Estimates for ideal, clean interfaces

[surrogate r2SCAN+rVV10] Fm-3m Co2MnSn(100)/P4_2/mnm IrO2(110): separation work = 3.7 J m-2
[surrogate r2SCAN+rVV10] P-3m1 Ag2F(10-10) on P4/mbm V3B2(100): separation work = 3.9 J m-2
[surrogate r2SCAN+rVV10] Fm-3m NiSi2(111)/Fd-3m Bi2Ir2O7(111): separation work = 3.5 J m-2
[surrogate r2SCAN+rVV10] P4/mmm MnIr(112)/P4_2/mnm MgF2(100) (remark: this method failed a lab check: work of separation): separation work = 0.6 J m-2
[surrogate r2SCAN+rVV10] Im-3m Mo(100) on Fm-3m ThN(100): separation work = 3.1 J m-2
[surrogate r2SCAN+rVV10] Fm-3m Pd(110)/Pnma Nb2C(100): separation work = 4.4 J m-2
[surrogate r2SCAN+rVV10] Pm-3m NdZn(100)/P4/mbm YB4(001): separation work = 4 J m-2
[surrogate r2SCAN+rVV10] Pnma SrRuO3(010)/Fm-3m YN(100) (remark: this method failed a lab check: work of separation): separation work = 1.8 J m-2
[surrogate r2SCAN+rVV10] Fm-3m Cs2GeF6(111)/Pmn2_1 Cu3AsS4(010): separation work = 0.2 J m-2
[surrogate r2SCAN+rVV10] I4/mmm BaO2(001)/P4/nmm SnO(001): separation work = 0.4 J m-2
[surrogate r2SCAN+rVV10] R-3m B6O(0001)/P4_2/mnm MgF2(101): separation work = 1.2 J m-2
[surrogate r2SCAN+rVV10] P4/nmm TaMoN(001) on Fd-3m Gd2Ti2O7(100) (remark: this method failed a lab check: work of separation): separation work = 1.6 J m-2
[surrogate r2SCAN+rVV10] Cu(001) on NbSi2(11−21) (C40 structure) (remark: this method has passed no lab check, and failed one on pairs that react): ideal work of separation (W_sep) = 3.2 J m-2
[surrogate r2SCAN+rVV10] R-3c Ni3C(10-14)/P6_3/mmc Tb(10-11): separation work = 4.4 J m-2
[surrogate r2SCAN+rVV10] Pm-3m ZrRu(100)/Pm-3m TaIr3(100): separation work = 5.3 J m-2
[surrogate r2SCAN+rVV10] Cmcm Fe3Al2Si4(010)/Fm-3m Co2MnAl(110): separation work = 3.4 J m-2
[surrogate r2SCAN+rVV10] R-3c Ga2O3(0001)/Fm-3m K2Te(111): separation work = 0.7 J m-2
[surrogate r2SCAN+rVV10] P6_3/mmc MoS2(0001)/P6_3/mmc LiO(0001): separation work = 0.5 J m-2
[surrogate r2SCAN+rVV10] Pm-3n V3Ge(100)/P2_1/c Pd7Se2(10-1): separation work = 4 J m-2
[surrogate r2SCAN+rVV10] R-3m As(0001)/Pm-3m LaZn(100): separation work = 1.9 J m-2
[surrogate r2SCAN+rVV10] P4_2/n Hf3Ge(100)/Fm-3m Au(100): separation work = 3.9 J m-2
[surrogate r2SCAN+rVV10] P4/mmm MnPt(001)/Pnma Sb2Se3(101) (remark: this method failed a lab check: work of separation): separation work = 2 J m-2
[surrogate r2SCAN+rVV10] I4/mcm Fe2B(001)/Pm-3m LaZn(100): separation work = 3.6 J m-2
[surrogate r2SCAN+rVV10] Fddd InOF(011)/Fm-3m LiI(111): separation work = 0.6 J m-2
[surrogate r2SCAN+rVV10] P-3m1 Ta2C(0001)/C2/m NbTe2(20-1): separation work = 2 J m-2
[surrogate r2SCAN+rVV10] P6_3/mmc VP(10-10)/Fm-3m Pt(111): separation work = 3.7 J m-2
[surrogate r2SCAN+rVV10] P6_3/mmc LaSeF(10-10)/P-1 Nb2Se9(001): separation work = 0.3 J m-2
[surrogate r2SCAN+rVV10] Fddd TiSi2(010)/P6_3/mmc Re(0001): separation work = 4.7 J m-2
[surrogate r2SCAN+rVV10] Fm-3m ScSe(100)/Im-3m Ta(110): separation work = 2.3 J m-2
[surrogate r2SCAN+rVV10] Pm-3m VRh3(111) on Fm-3m NiSi2(110): separation work = 4.3 J m-2
[surrogate r2SCAN+rVV10] Pm-3m ScAl3(111) on R-3 ZnTiO3(0001) (remark: this method failed a lab check: work of separation): separation work = 1.5 J m-2
[surrogate r2SCAN+rVV10] P6_3/mcm Zr5Si3(10-10)/P-3m1 Ta2C(0001): separation work = 4.7 J m-2